Surrogate-model predictions

hexagonal boron nitride, Co interstitial complexed with Ge replacing B
functional: ML-predicted HSE06
remark: shallow levels aren't counted
transition level above valence band (+2/+1): 1.21 eV

beta-silicon carbide, Sb replacing Si complexed with Na replacing Si
functional: surrogate HSE06
remark: shallow levels aren't counted
transition level above valence band (0/-1): 0.97 eV

diamond cubic Si [Fd-3m], Ge on Si's site next to Pd on Si's site
functional: surrogate HSE06
remark: shallow levels aren't counted
transition level above valence band (+2/+1): 0.02 eV

HfO2 [Pca21], W on Hf's site next to interstitial H
functional: ML-predicted HSE06
remark: shallow levels aren't counted
transition level above valence band (-3/-4): 5.27 eV

IGZO [P2/m], W replacing In complexed with P replacing Ga, alloy with ordered site occupancy
functional: estimated HSE06
remark: shallow levels aren't counted
transition level above valence band (+5/+4): 1.6 eV

zinc blende GeSi [F-43m], Sb replacing Si complexed with Pt replacing Si, alloy with ordered site occupancy
functional: ML-predicted HSE06
remark: shallow levels aren't counted
transition level above valence band (+1/0): 0.35 eV

monoclinic ZrO2 [P21/c], Na on Zr's site next to interstitial Li
functional: surrogate HSE06
remark: shallow levels aren't counted
transition level above valence band (+2/0): 0.49 eV

gallium nitride, interstitial Ga complexed with Se replacing N
functional: ML-predicted HSE06
remark: shallow levels aren't counted
transition level above valence band (+4/+2): 1.5 eV

rutile titanium dioxide, Zn replacing Ti complexed with Be replacing Ti
functional: ML-HSE06
remark: shallow levels aren't counted
transition level above valence band (-2/-4): 0.96 eV

tungstenite (tungsten disulfide) [P6_3/mmc], Zn replacing W complexed with P replacing W
functional: ML-predicted HSE06
remark: shallow levels aren't counted
transition level above valence band (-2/-3): 1.17 eV

2H-molybdenum disulfide [P6_3/mmc], Fe interstitial complexed with O replacing S
functional: ML-estimated HSE06
remark: shallow levels aren't counted
transition level above valence band (+1/0): 1.24 eV

α-tin monoxide, Cu replacing Sn complexed with Br replacing O
functional: ML-estimated HSE06
remark: shallow levels aren't counted
transition level above valence band (+1/0): 0.09 eV